Surrogate-model predictions

[estimated r²SCAN+rVV10] AuSn(101̄1) [P6₃/mmc] on an YbSi₂(112̄0) [P6/mmm] substrate: ideal work of separation (W_sep) = 1.7 J/m^2
[estimated r²SCAN+rVV10] Au(111) [Fm3̄m] on a BaF₂(111) [Fm3̄m] substrate (remark: this method failed a lab check: work of separation): ideal work of separation (W_sep) = 0.5 J/m^2